Estimated by a model fitted to DFT

surrogate r2SCAN+rVV10 run on tetragonal CrO₂ (100) on orthorhombic Sr₂SnS₄ (100) (remark: this method failed a lab check: work of separation) finished: work of separation = 0.61 J/m²
surrogate r2SCAN+rVV10 run on cubic GaN (100) on cubic SnF₃ (100) finished: work of separation = 2.51 J/m²
surrogate r2SCAN+rVV10 run on P63/mmc Re(10-10) on I4/m Nb4N5(100) finished: work of separation = 3.18 J/m²
surrogate r2SCAN+rVV10 run on hexagonal MoTe₂ (0001) on pyrite-type PtAs₂ (110) finished: work of separation = 0.37 J/m²
surrogate r2SCAN+rVV10 run on cubic Ir (100) on orthorhombic PtSi (011) finished: work of separation = 4.43 J/m²
surrogate r2SCAN+rVV10 run on orthorhombic V₆Si₅ (010) on cubic RbF (100) (remark: this method failed a lab check: work of separation) finished: work of separation = 0.73 J/m²
surrogate r2SCAN+rVV10 run on hexagonal Co (0001) on tetragonal MnPd (101) finished: work of separation = 3.5 J/m²
surrogate r2SCAN+rVV10 run on Cm ScAl3N4(010) [wurtzite (11-20)] on R-3m Bi2GeTe4(0001) finished: work of separation = 0.44 J/m²
surrogate r2SCAN+rVV10 run on I41md NbAs(103) on Fm-3m ZrO2(110) (remark: this method failed a lab check: work of separation) finished: work of separation = 1.23 J/m²
surrogate r2SCAN+rVV10 run on Re(0001) on NiSi(210) (MnP structure) (remark: this method has passed no lab check, and failed one on pairs that react) finished: work of separation = 3.91 J/m²
surrogate r2SCAN+rVV10 run on R-3 Mo3Te4(10-11) on P-6m2 WC(10-10) finished: work of separation = 1.1 J/m²
surrogate r2SCAN+rVV10 run on NaCl-type ThGe (100) on tetragonal ZnF₂ (100) (remark: this method failed a lab check: work of separation) finished: work of separation = 1.44 J/m²
surrogate r2SCAN+rVV10 run on P-3c1 Mg4Ta2O9(0001) on R-3m KLaS2(0001) finished: work of separation = 0.71 J/m²
surrogate r2SCAN+rVV10 run on cubic KZnF₃ (110) on tetragonal SnO₂ (110) finished: work of separation = 1.37 J/m²
surrogate r2SCAN+rVV10 run on P-4m2 InGaAs2(100) [zincblende (110)] on Pm-3m CsBr(110) finished: work of separation = 0.38 J/m²
surrogate r2SCAN+rVV10 run on R-3m TlBiS2(10-11) on I4/mmm Rb2HgO2(101) finished: work of separation = 0.67 J/m²